Machine-learning estimates, not calculations

We ran ML-estimated r²SCAN+rVV10 on C2/m CoGe(100)/P6/mmm VB2(10-12) and found that its work of separation is 3.6 J m⁻².
When P6/mmm ZrB2(0001)/Pnma SrCaGe(001) is calculated with ML-estimated r²SCAN+rVV10 (remark: this method failed a lab check: work of separation), the work of separation is 2.29 J m⁻².
When P6_3/mmc Sr(10-10)/R-3m Sr3P2O8(01-12) is calculated with ML-estimated r²SCAN+rVV10 (remark: this method failed a lab check: work of separation), the work of separation is 0.87 J m⁻².
When Im-3m W(110)/I4_1/amd LuVO4(100) is calculated with ML-estimated r²SCAN+rVV10 (remark: this method failed a lab check: work of separation), the work of separation is 1.4 J m⁻².